Machine-learning estimates, not calculations

P63/mmc Tc(10-11) on P-4m2 AlGaAs2(100) [zincblende (110)] | ML-predicted r²SCAN+rVV10 (remark: this method failed a lab check: work of separation) | W_sep 3 J m⁻²
Ni3Sn4(001)/CaCd2As2(0001) interface | ML-predicted r²SCAN+rVV10 (remark: this method failed a lab check: work of separation) | W_sep 1 J m⁻²
Ti2GaC(0001)/RuAl(111) interface | ML-predicted r²SCAN+rVV10 | W_sep 5 J m⁻²
TbZn(100)/Xe(100) interface | ML-predicted r²SCAN+rVV10 (remark: this method failed a lab check: work of separation) | W_sep 0.4 J m⁻²
Fm-3m NiSi2(111) on Fm-3m LuS(100) | ML-predicted r²SCAN+rVV10 | W_sep 1.9 J m⁻²
Pd7Se4(010)/Ba2ZnBi2(110) interface | ML-predicted r²SCAN+rVV10 (remark: this method failed a lab check: work of separation) | W_sep 1.6 J m⁻²
Ta(110)/Cu2SnS3(010) interface | ML-predicted r²SCAN+rVV10 (remark: this method failed a lab check: work of separation) | W_sep 3.4 J m⁻²
YPt2(100)/Pd4S(001) interface | ML-predicted r²SCAN+rVV10 | W_sep 4 J m⁻²
Pm-3n W(111) on P63mc CuI(10-10) | ML-predicted r²SCAN+rVV10 (remark: this method failed a lab check: work of separation) | W_sep 2.2 J m⁻²
ZnSiAs2(110)/Ca3WO6(010) interface | ML-predicted r²SCAN+rVV10 | W_sep 1.4 J m⁻²
Ni3Si(111)/SeO2(100) interface | ML-predicted r²SCAN+rVV10 (remark: this method failed a lab check: work of separation) | W_sep 0.8 J m⁻²
Pm-3m HoRh(110) on P43212 Cu2S(100) | ML-predicted r²SCAN+rVV10 (remark: this method failed a lab check: work of separation) | W_sep 2.2 J m⁻²
K2PdCl6(110)/SrTiO3(110) interface | ML-predicted r²SCAN+rVV10 | W_sep 0.5 J m⁻²
Ba2ZrO4(001)/InSe(0001) [P-6m2] interface | ML-predicted r²SCAN+rVV10 | W_sep 0.3 J m⁻²
Ca(111) on MgTiO3(0001) (ilmenite structure) | ML-predicted r²SCAN+rVV10 (remark: this method failed a lab check: a work of adhesion's change between two substrates) | W_sep 1.8 J m⁻²
Er(0001)/MnO(100) interface | ML-predicted r²SCAN+rVV10 (remark: this method failed a lab check: work of separation) | W_sep 2.2 J m⁻²
MnS(100)/Zr3GeO8(001) interface | ML-predicted r²SCAN+rVV10 | W_sep 1.3 J m⁻²
Fm-3m Pt(110) on Fd-3m Fe3O4(110) | ML-predicted r²SCAN+rVV10 | W_sep 3 J m⁻²
R-3m RbLaO2(0001) on I4/mmm Sr2ZnN2(001) | ML-predicted r²SCAN+rVV10 | W_sep 0.2 J m⁻²
film of Mg(0001) on polar orthorhombic hafnia-type ZrO2(210) | ML-predicted r²SCAN+rVV10 (remark: this method failed a lab check: a work of adhesion's change between two substrates) | W_sep 1.1 J m⁻²
MgGeP2(001)/Si3Ge(210) [diamond structure (310)] interface | ML-predicted r²SCAN+rVV10 | W_sep 2 J m⁻²
film of Ba(110) on Sc-terminated ScB2(11−21) | ML-predicted r²SCAN+rVV10 (remark: this method has passed no lab check, and failed one on pairs that react) | W_sep 1.1 J m⁻²
CuS2(100)/NbO(100) interface | ML-predicted r²SCAN+rVV10 | W_sep 3.9 J m⁻²
PaIr3(111)/Pt2Ge(11-21) interface | ML-predicted r²SCAN+rVV10 | W_sep 3.6 J m⁻²
P4/mcc NbTe4(100) on Fm-3m NdSe(100) | ML-predicted r²SCAN+rVV10 | W_sep 1.1 J m⁻²
MoP(10-10)/ferroelectric orthorhombic HfO2(100) interface | ML-predicted r²SCAN+rVV10 (remark: this method failed a lab check: work of separation) | W_sep 0.9 J m⁻²
Ti3AlC(100)/KTbS2(10-14) interface | ML-predicted r²SCAN+rVV10 (remark: this method failed a lab check: work of separation) | W_sep 1.9 J m⁻²
BaPd(010)/Yb(110) interface | ML-predicted r²SCAN+rVV10 | W_sep 0.9 J m⁻²
Ni2Si(001)/Hf2Si(211) interface | ML-predicted r²SCAN+rVV10 | W_sep 4 J m⁻²
Zr5Te4(110)/LaRh2(100) interface | ML-predicted r²SCAN+rVV10 | W_sep 2.1 J m⁻²
V(111)/Sc2C(0001) interface | ML-predicted r²SCAN+rVV10 | W_sep 2.8 J m⁻²
Pt3Ge(101)/NaBiO3(0001) interface | ML-predicted r²SCAN+rVV10 (remark: this method failed a lab check: work of separation) | W_sep 1.6 J m⁻²